{"compound": "ZrScMn6BePd2", "space_group": "F-43m", "method": "ML-r²SCAN", "formation enthalpy [eV/atom]": -0.22}
{"compound": "Sr2Hf7As12CO48", "space_group": "P2_1/c", "method": "ML-HSE06", "predicted band-gap energy [eV]": 5.91}